# Predictions of a model fitted to DFT (not simulated directly)

4H-SiC(000-1) contacted by CaAu5
functional: ML-r²SCAN
interface energy: 1.15 J/m²

Sc2Ir2Ge (space group Immm, No. 71)
functional: ML-r²SCAN
formation energy: -0.94 eV per atom

Sr2Ti3O8 (space group C2/m), Nb on Ti's site
functional: ML-r²SCAN with HSE06 band edges
remark: further charges may be stable
transition level above valence band (+1/0): 3.71 eV

CuSc on amorphous HfO2
functional: ML-r²SCAN
remark: a learned potential made the glass; this method failed a lab check
effective work function: 3.38 eV

Fe3Ge on AlN(10-10)
functional: ML-r²SCAN with HSE06 band edges
remark: this method failed a lab check
electron barrier: 2.72 eV

InAs0.1875P0.375Sb0.4375/Ga0.75In0.25Sb heterojunction on a (110) InAs substrate
functional: ML-HSE06 with spin–orbit coupling
remark: this method failed a lab check
electron barrier from the first layer into the second: 0.45 eV

ordered Mg0.5Cd0.5GaFeS4 (space group P21/c, No. 14)
functional: ML-r²SCAN
shear modulus: 19.0 GPa

NaCd2AlO4(010) surface (space group Pmn21, No. 31), from the bulk band edges
functional: ML-HSE
ionization potential: 6.61 eV

LuScCCl2(10-10) surface (space group P3m1, No. 156)
functional: ML-r²SCAN+rVV10
ionization potential: 4.83 eV

amorphous B2O3 on Ge
functional: ML-r²SCAN with hybrid band edges
remark: a learned potential made the glass; this method failed a lab check
electron barrier: 4.88 eV

MgBa3Pd4 (space group P4/mmm)
functional: ML-r²SCAN
bulk modulus: 43.8 GPa

La4CuSn8 (space group Pmm2)
functional: ML-r²SCAN
predicted band gap: 0.00 eV